Provenance: each value below was estimated by a machine-learned model emulating the named method, and none was calculated or measured. Some random noise has been added.

Estimated trap binding energy (last interstitial only, all species neutral, positive if trapped) for a vacancy decorated with three Sb on adjacent substitutional sites in Ge (Fd-3m) with an extra Pd atom between lattice sites attached (surrogate HSE06): about 2.0 eV.
Next is one Cu atom in place of a host Ge atom and an extra O atom between lattice sites in adjacent positions in the SiGe, ordered as zinc blende (the real alloy is random) lattice (remark: all defects neutral), where surrogate HSE06 puts the pair binding energy at 0.5 eV.
The surrogate HSE06 functional places the defect-pair binding energy for germanium containing substitutional S and the Nb_i defect as nearest neighbours (remark: all defects neutral) at 1.78 eV.
For the P4V complex in Ge, surrogate HSE06 gives the overall cluster binding energy (all species neutral, positive when more stable than the fully separated parts) as 5.9 eV.
The surrogate HSE06 value of the cluster binding energy (isolated neutral vacancy and dopants minus the neutral cluster) for a single As4V defect in Si is 6.9 eV.
System: the nearest-neighbour pair of the Ga-on-Ge substitution and Cu substituting for Ge in Ge (Fd-3m); functional: surrogate HSE06; binding energy (separated minus paired, all defects neutral): about 0.4 eV.
The binding energy (cost of moving the two defects far apart, all species neutral) obtained with surrogate HSE06 for the first-neighbour pair formed by Ag on the Si sublattice and the Pt_Ge substitutional defect in SiGe (F-43m) is 0.5 eV.
In the surrogate HSE06 description of the vacancy-dopant cluster AsV in germanium with Mn at an interstitial site attached (remark: all defects neutral), the stepwise interstitial binding energy is 3.50 eV.
For an interstitial Zr atom and Ag occupying one Si site on neighbouring sites in SiGe, ordered as zinc blende (the real alloy is random), the pair stabilization energy (energy saved by combining two neutral defects into a neutral complex) expected from surrogate HSE06 is 2.05 eV.
With exchange and correlation described by surrogate HSE06, the pairing energy (isolated neutral defects minus neutral pair, positive if bound) for the Na_i defect and the Sr-on-Si substitution in adjacent positions in the Si (Fd-3m) lattice is 2.19 eV.
